Ag2NpSnS2 (Cc, no. 9) / ML-r2SCAN meta-GGA / ωp 1.55 eV
Ta2Fe3SnRh4W (P4/mmm, no. 123) / ML-r2SCAN meta-GGA / modulus of rigidity 89 GPa
Hf2CN (R-3m), (10-14) surface / ML-r2SCAN meta-GGA / r²SCAN ΔE_ads(H) 0.15 eV
NiSb2(010)/rhombohedral GeTe(11-20) / ML-r²SCAN+rVV10 with HSE06 band edges (remark: this method failed a lab check) / n-SBH 0.70 eV
BaB2S6 (Cmce, no. 64), (010) surface plane, from the bulk band edges / ML-HSE06 hybrid DFT / ionization potential (IP) 6.11 eV
amorphous Zr0.8Hf0.2Se1.22N0.52 on Ge / ML-r²SCAN with hybrid band edges (remark: a learned potential made the glass; this method failed a lab check) / electron injection barrier 1.21 eV
interface between Sc(0001) and LaAlO3(10−14) (rhombohedral perovskite type) / ML-r²SCAN+rVV10 with HSE06 band edges / n-SBH 0.80 eV
B3AsSe2 (P-3m1, no. 164) / ML-r2SCAN meta-GGA / r2SCAN high-frequency relative permittivity 7.43
TiAl3/AlGaN2(10-10) / ML-r2SCAN meta-GGA / interfacial energy 0.85 J/m²
BaZn15S16 (Pm), (10-1) surface / ML-r²SCAN+rVV10 / surface energy 0.60 J/m²
Ba2Ni4GeAs3 (P-4m2, no. 115) / ML-r2SCAN meta-GGA / ωp 3.85 eV
1L PtTe2 contacted by Pt3Sn(111) / ML-r²SCAN+rVV10 / unrelaxed separation energy per unit area 1.41 J/m²
melt-quenched amorphous Ge17Sb27Te44Se12 (at.%) / ML-r²SCAN+D3 (remark: a learned potential made the glass) / formation energy -0.01 eV/atom
melt-quenched amorphous Sb21Te46Se33 (at.%) / an ML model of a learned potential / mass density 5.55 g/cm^3
Bi2Al4O9(100) covered by Ti5Te4(110) / ML-r²SCAN+rVV10 (remark: this method failed a lab check) / W_sep 0.68 J/m²
InxGa1−xP (x = 0.125)/In0.0625Al0.3125Ga0.625P heterostructure on a (001) Al0.1875Ga0.8125P substrate / ML-HSE06 with spin–orbit coupling (remark: this method failed a lab check) / electron barrier from the first layer into the second layer -0.16 eV